Estimates for ideal, clean interfaces

* HfB2(11-20) on TlInSe2(100): ML-predicted r2SCAN+rVV10 (remark: this method failed a lab check: work of separation) work of separation 1.45 J/m²
* YB2(10-11) on GaP(110): ML-predicted r2SCAN+rVV10 (remark: this method failed a lab check: work of separation) work of separation 1.99 J/m²
* YZn(110) on SrHg(110): ML-predicted r2SCAN+rVV10 work of separation 1.56 J/m²
* PdAs2(100) on Sc4C3(110): ML-predicted r2SCAN+rVV10 (remark: this method failed a lab check: work of separation) work of separation 2.78 J/m²
* CuPd(110)/CaZrO3(001) interface: ML-predicted r2SCAN+rVV10 (remark: this method failed a lab check: a work of adhesion's change between two substrates) work of separation 1.24 J/m²
* Pm-3m TbZn(100) on Pbcn V2C(110): ML-predicted r2SCAN+rVV10 work of separation 3.89 J/m²
* Zr5Ge3(10-10) on PtO2(010): ML-predicted r2SCAN+rVV10 (remark: this method failed a lab check: work of separation) work of separation 5.9 J/m²
* Ir(111) on AlB2-type YSi2(11-20): ML-predicted r2SCAN+rVV10 work of separation 4.02 J/m²
* R-3m Pt2Te3(0001) on I4/mcm W2B(211): ML-predicted r2SCAN+rVV10 work of separation 1.75 J/m²
* Pt(111)/RuSi(110) interface: ML-predicted r2SCAN+rVV10 (remark: this method has passed no lab check, and failed one on pairs that react) work of separation 4 J/m²
* SrHg(111) on CuAlSe2(103): ML-predicted r2SCAN+rVV10 (remark: this method failed a lab check: work of separation) work of separation 1.58 J/m²
* P21/c MoO2(100) on P63/mmc Sr(0001): ML-predicted r2SCAN+rVV10 work of separation 2.2 J/m²
* CuZn(110) on TiO2-ended SrTiO3(001) (cubic perovskite structure): ML-predicted r2SCAN+rVV10 (remark: this method failed a lab check: a work of adhesion's change between two substrates) work of separation 0.93 J/m²
* CuZn(110) on CeO2(111) (fluorite structure): ML-predicted r2SCAN+rVV10 (remark: this method failed a lab check: a work of adhesion's change between two substrates) work of separation 1.28 J/m²
* Pt2B(0001) on Rb2Te(111): ML-predicted r2SCAN+rVV10 (remark: this method failed a lab check: work of separation) work of separation 0.98 J/m²
* Fm-3m NaBr(100) on I-42m Ag2BaGeS4(110): ML-predicted r2SCAN+rVV10 work of separation 0.37 J/m²
* Rh(111) on KLaS2(10-14): ML-predicted r2SCAN+rVV10 (remark: this method failed a lab check: work of separation) work of separation 1.51 J/m²
* FePt(001) on Cr3C2(100): ML-predicted r2SCAN+rVV10 work of separation 5.73 J/m²
* Im-3m Ta(111) on P42/mnm TiO2(101): ML-predicted r2SCAN+rVV10 (remark: this method failed a lab check: work of separation) work of separation 2.84 J/m²
* TlInSe2(110) on SrZnO2(101): ML-predicted r2SCAN+rVV10 work of separation 0.75 J/m²
* SrZnF4(001) on SiGe(110): ML-predicted r2SCAN+rVV10 work of separation 0.57 J/m²
* Ru2Si(001) on Ta3N5(001): ML-predicted r2SCAN+rVV10 (remark: this method failed a lab check: work of separation) work of separation 2.41 J/m²
* hexagonal Co(10-11) on RuB2(110): ML-predicted r2SCAN+rVV10 work of separation 4.29 J/m²
* FePt(100) on Tb2O2Te(101): ML-predicted r2SCAN+rVV10 (remark: this method failed a lab check: work of separation) work of separation 1.95 J/m²
* Ir2Si(001) on NiS(11-20): ML-predicted r2SCAN+rVV10 work of separation 2.31 J/m²
* CuPd(110)/MgCO3(10−14) interface: ML-predicted r2SCAN+rVV10 (remark: this method failed a lab check: a work of adhesion's change between two substrates) work of separation 0.59 J/m²
* BaAg2(011) on Mo2N(101): ML-predicted r2SCAN+rVV10 work of separation 2.07 J/m²
* CoGa(110) on tetragonal BaTiO3(210): ML-predicted r2SCAN+rVV10 (remark: this method failed a lab check: work of separation) work of separation 1.33 J/m²
* Pbcn Mo2C(010) on C2/m Nb2Se(001): ML-predicted r2SCAN+rVV10 work of separation 2.77 J/m²
* Ir(001)/PtSi(011) interface: ML-predicted r2SCAN+rVV10 (remark: this method has passed no lab check, and failed one on pairs that react) work of separation 4.39 J/m²
* C2/m NbTe2(20-1) on Pm-3m HfIr3(111): ML-predicted r2SCAN+rVV10 work of separation 1.89 J/m²
* Pd7Se2(001) on hexagonal GaN(11-20): ML-predicted r2SCAN+rVV10 (remark: this method failed a lab check: work of separation) work of separation 1.8 J/m²